Neural-network predictions for known or invented materials (not first-principles results).

ML-r2SCAN+rVV10 predicts that copper(111)/aluminum titanate (010) (remark: this method failed a lab check) has a work of separation of 0.8 J m-2. ML-DFT (r2SCAN) predicts that a-SiO2/(Nb,Ag)Ox/a-HfO2 (Nb:Ag = 75:25 in the interlayer) (remark: a learned potential made the glass; this method failed a lab check; the HfO2 is largely crystalline) has a threshold voltage shift of -0.44 V. ML-DFT (PBEsol) gives the (010) surface of Zr4SiC3 [Cmcm] an electron work function of 4.2 eV. ML-DFT (r2SCAN) predicts that the (10-10) facet of ZnAgNi6B4 [P6422] has a hydrogen adsorption energy calculated with the r²SCAN functional of -0.7 eV.